Machine-learning estimates, not calculations

formula	method	work of separation [J/m²]
P4/nmm LaOF(100) on Fd-3m Ca2Nb2O7(110)	ML-predicted r²SCAN+rVV10	1.09